ML-r²SCAN with HSE06 band edges gives a F interstitial in triclinic NH4RbF2 in P-1, triclinic (remark: further charges may be stable) a charge-state transition level (+1/0) referenced to the VBM of 2.20 eV.
ML-r2SCAN predicts that amorphous Mo60Ti20P12Nb8 (remark: a learned potential made the glass) has a formation energy of -0.06 eV/atom.
ML-r2SCAN predicts that rhombohedral Sm2FeRh3 in R-3m, rhombohedral has a heat of formation of -0.64 eV/atom.
ML-r2SCAN predicts that a dilute solid solution of molybdenum in bcc gold has an enthalpy of solution from the pure element of 1.42 eV.